Surrogate-model predictions

With ML-estimated r2SCAN+rVV10, we obtain for Pnnm CuSe2(001) on Fm-3m HfO2(110) (remark: this method failed a lab check: work of separation) an interface separation energy of 0.57 J/m^2.
With ML-estimated r2SCAN+rVV10, we obtain for Fddd TiGe2(010) on P4/mbm Ta3B2(110) an interface separation energy of 4.01 J/m^2.